Estimates for ideal, clean interfaces

## Ge3N4(10-10) covered by CuGaS2(101)
surrogate r²SCAN+rVV10 results
work of separation (WoS): 1.38 J/m^2